Surrogate-model predictions

monoclinic hafnium oxide (P21/c, no. 14), oxygen-on-hafnium antisite neighboring a tungsten-for-hafnium substitution by surrogate HSE06 (remark: shallow levels aren't counted) -> transition level ε(+/2+) measured from the VBM 2.61 eV